Neural-network predictions for known or invented materials:

[an ML model of a dielectric-dependent hybrid + SOC] β-Ga1.75In0.25O3/β-Al1.25In0.25Ga0.5O3 on β-Al1.5In0.25Ga0.25O3(−201) (remark: this method failed a lab check): conduction band offset (second layer relative to the first layer) = 0.83 eV